The following values are all machine-learning estimates of the named functional's results, rather than calculations or measurements. Some random noise has been added.

According to estimated HSE06, the total binding energy (neutral cluster relative to all its separate neutral parts, positive if bound) for the B2BiV cluster in silicon equals about 3.59 eV.
We consider substitutional Cr on the Si site and the Mg_Ge substitutional defect in adjacent positions in the SiGe, ordered as zinc blende (the real alloy is random) lattice, for which the estimated HSE06 neutral-pair binding energy (positive when the pair is more stable than its separate neutral parts) is 1.25 eV.
The predicted pairwise binding energy for interstitial H as a nearest neighbour of Zr at an interstitial site in Si (remark: all defects neutral), using estimated HSE06, is 1.5 eV.
Applied to the 1NN complex of the Ni_Si substitutional defect with interstitial Cu in SiGe, ordered as zinc blende (the real alloy is random), estimated HSE06 gives the pairing energy (isolated neutral defects minus neutral pair, positive if bound) as 2.0 eV.
The estimated HSE06 data give the interstitial-to-cluster binding energy for one Fe atom in an interstitial position attached to a vacancy whose nearest neighbours include one Si in germanium (remark: all defects neutral) as 4.44 eV.
The estimated HSE06 prediction for the defect-defect binding energy of a single Na atom replacing Si adjacent to a single Sc atom replacing Si in Si (remark: all defects neutral) is 2.96 eV.
Evaluating the binding energy (energy released when two neutral defects form a neutral pair) for the Au_i defect immediately neighbouring the Co_Ge substitutional defect in SiGe, ordered as zinc blende (the real alloy is random) with estimated HSE06 gives 1.21 eV.
The estimated HSE06 value of the association energy (energy released on pairing, with all species neutral) for the nearest-neighbour pair of Mg substituting for Si and Cd at a site normally held by Si in SiGe (F-43m) is about 0.6 eV.
For reference, the estimated HSE06 binding energy (cost of moving the two defects far apart, all species neutral) for Si containing one Ni atom in an interstitial position and Y occupying one Si site as nearest neighbours is 1.62 eV.
